P16H10F6 (P21/c)
functional: ML-r2SCAN+rVV10
valence-band separation E_v1 − E_v2: 0.00 eV

potassium sodium lanthanum fluoride (K2NaLa3F12) (R-3m)
functional: ML-DFT-r2SCAN
valence-band separation E_v1 − E_v2: 0.00 eV

Al2BiSbTe2H8 (P1)
functional: ML-r2SCAN+rVV10
valence-band separation E_v1 − E_v2: 0.35 eV

potassium barium zinc oxide (K2BaZn2O4) (C2/m)
functional: ML-DFT-r2SCAN
valence-band separation E_v1 − E_v2: 0.03 eV

NaAl5O7(OH)2 (P31m)
functional: ML-DFT-r2SCAN
valence-band separation E_v1 − E_v2: 0.00 eV

Cd4In3BI7F7 (P-1)
functional: ML-r2SCAN+rVV10
valence-band separation E_v1 − E_v2: 0.41 eV

KUNbO6 (P21/c)
functional: ML-DFT-r2SCAN
valence-band separation E_v1 − E_v2: 0.00 eV

cesium rubidium strontium chloride (Cs2RbSr2Cl7) (I4/mmm)
functional: ML-r2SCAN+rVV10
valence-band separation E_v1 − E_v2: 0.00 eV

potassium thallium indium chloride (K2TlInCl4) (P2/m)
functional: ML-r2SCAN+rVV10
valence-band separation E_v1 − E_v2: 1.04 eV

CaGeSe2 (P-31m)
functional: ML-r2SCAN+rVV10
valence-band separation E_v1 − E_v2: 1.07 eV

ordered Sr0.5Ca0.5F2 (I41/amd)
functional: ML-DFT-r2SCAN
valence-band separation E_v1 − E_v2: 0.00 eV

C8H16Sr2O14 (P-1)
functional: ML-r2SCAN+rVV10
valence-band separation E_v1 − E_v2: 0.02 eV

Sr2ScFeAg2F12 (P-1)
functional: ML-DFT-r2SCAN
valence-band separation E_v1 − E_v2: 0.01 eV

LiCeScTe4 (Imma)
functional: ML-r2SCAN+rVV10
valence-band separation E_v1 − E_v2: 0.00 eV

Sr2BiAlO6 (I4/m)
functional: ML-DFT-r2SCAN
valence-band separation E_v1 − E_v2: 0.01 eV

Tl2NiTe2O8 (P-1)
functional: ML-DFT-r2SCAN
valence-band separation E_v1 − E_v2: 0.12 eV